# A fitted model's guesses for possibly hypothetical materials

Calculations on tellurium silicon bismuth germanium oxide glass (Si/(Te+Si+Bi+Ge) = 0.28, Bi/(Te+Si+Bi+Ge) = 0.18, Ge/(Te+Si+Bi+Ge) = 0.09) with ML-r²SCAN with HSE06's shift (remark: a learned potential made the glass; this method failed a lab check) yield an estimated Tauc band gap of 3.87 eV.